Properties predicted by machine learning for materials that may not exist (not simulated directly):

Crystal, Theory, Remark, Result
ZnO(0001) covered by ScGa₂, ML-r2SCAN with HSE06 band edges, this method failed a lab check, electron injection barrier -0.88 eV
amorphous As16Se69S15, ML-r2SCAN+rVV10, a learned potential made the glass, energy of formation ΔEf 0.06 eV/atom